Calculated results with some random noise added

Within approximate HSE06, interstitial H next to interstitial O in SiGe, ordered as zinc blende (the real alloy is random) is found to have a binding energy when E_F lies at the conduction band's bottom of 0.44 eV.
Within approximate HSE06, hafnium replacing an indium atom next to a V_Ga vacancy in InGaZnO4 (P2/m) (an ordered alloy) (remark: Hf_In–v_Ga(+2) can rearrange into a lower defect; the host may rearrange around Hf_In–v_Ga(+2); Hf_In–v_Ga can rearrange into a lower defect; the host may rearrange around v_Ga(0); v_Ga can rearrange into a lower defect) is found to have a binding energy (attraction positive) for Hf_In(+1) + v_Ga(0) + h⁺ → Hf_In–v_Ga(+2) of 0.95 eV.
A complex of Sn substituting for Si and a C_i interstitial in diamond cubic Si (Fd-3m) was studied in approximate HSE06, where its binding energy (positive if they attract) (between neutral defects) equals 0.96 eV.
Within approximate HSE06, an extra, interstitial H atom paired with a H atom at an interstitial site in sinoite (Si2N2O) is found to have a binding energy (positive if they attract) (between neutral defects) of 4.4 eV.